Estimates for ideal, clean interfaces

compound, functional, remark, result
Cr(110) on MoN(0001), ML-r2SCAN+rVV10, "this method has passed no lab check, and failed one on pairs that react", interfacial cleavage energy 4.6 J m⁻²
WC-type MoP(10-10)/CsCl-type LiTl(100), ML-r2SCAN+rVV10, -, work of separation (WoS) 2 J m⁻²
I41md NbP(101) on P42/mnm RuO2(100), ML-r2SCAN+rVV10, -, work of separation (WoS) 3.8 J m⁻²
cubic TiIr3(111)/orthorhombic BaPd(010), ML-r2SCAN+rVV10, -, work of separation (WoS) 2 J m⁻²